Surrogate-model predictions

| Formula | Method | Remark | Ideal work of separation [J/m2] |
|---|---|---|---|
| cubic ZrC(100)/D8m V5Si3(100) interface | estimated r²SCAN+rVV10 | - | 4.71 |
| Fm-3m Li3Sb(111) on Pnma YCuS2(001) | estimated r²SCAN+rVV10 | - | 0.77 |
| body-centered cubic Mo(110)/tetragonal CaMoO4(001) interface | estimated r²SCAN+rVV10 | this method failed a lab check: work of separation | 1.72 |
| CuAu(101)–B-terminated MgB2(10−14) interface | estimated r²SCAN+rVV10 | this method has passed no lab check, and failed one on pairs that react | 2.15 |
| rhombohedral RbHoS2(10-14)/rhombohedral KYS2(10-14) interface | estimated r²SCAN+rVV10 | - | 1.04 |
| tetragonal YSi2(103)/cubic CoSi2(110) interface | estimated r²SCAN+rVV10 | - | 2.27 |
| hexagonal Co(10-11)/CsCl-type TiRe(100) interface | estimated r²SCAN+rVV10 | - | 4.83 |
| trigonal HfTe2(0001)/hexagonal Ti3Se4(10-10) interface | estimated r²SCAN+rVV10 | - | 0.8 |
| Au(111) on Nb2C(01−12) (anti-CdI2 structure) | estimated r²SCAN+rVV10 | this method has passed no lab check, and failed one on pairs that react | 3.27 |
| Cmcm VB(010) on Cmcm V2B3(010) | estimated r²SCAN+rVV10 | - | 8.33 |
| D8m V5Si3(101)/cubic LaRh2(111) interface | estimated r²SCAN+rVV10 | - | 3.6 |
| tetragonal MnF2(101)/λ-LaBO3(011) interface | estimated r²SCAN+rVV10 | - | 0.83 |
| Fm-3m LiCl(100) on I4/mmm CaO2(001) | estimated r²SCAN+rVV10 | - | 0.28 |
| P21/m Pt6Si5(001) on Imm2 Cu2GeTe3(101) | estimated r²SCAN+rVV10 | - | 1.78 |
| tetragonal NbP(101)/cubic GaSb(110) interface | estimated r²SCAN+rVV10 | this method failed a lab check: work of separation | 1.77 |
| hexagonal YB2(11-20)/orthorhombic CrB(010) interface | estimated r²SCAN+rVV10 | - | 3.98 |
| I4/mcm V5Si3(100) on P4/mmm Sr2Nb5O9(001) | estimated r²SCAN+rVV10 | - | 2.32 |
| orthorhombic Nb2C(100)/hexagonal Nd(0001) interface | estimated r²SCAN+rVV10 | - | 3.03 |
| full-Heusler Co2FeAl(110)/cubic ZrO2(110) interface | estimated r²SCAN+rVV10 | this method failed a lab check: work of separation | 1.51 |
| cubic Ir(110)/rhombohedral Sr2NI(11-20) interface | estimated r²SCAN+rVV10 | this method failed a lab check: work of separation | 2.02 |
| Ce(111) on BiOCl(001) (matlockite structure) | estimated r²SCAN+rVV10 | this method failed a lab check: a work of adhesion's change between two substrates | 1.02 |
| cubic La(111)/rhombohedral BaTiF6(11-20) interface | estimated r²SCAN+rVV10 | this method failed a lab check: work of separation | 1.16 |
| Pnma Cr3C2(001) on P6/mmm SrPd5(10-10) | estimated r²SCAN+rVV10 | - | 4.07 |
| tetragonal Ca4As2O(001)/cubic CdSe(110) interface | estimated r²SCAN+rVV10 | - | 0.55 |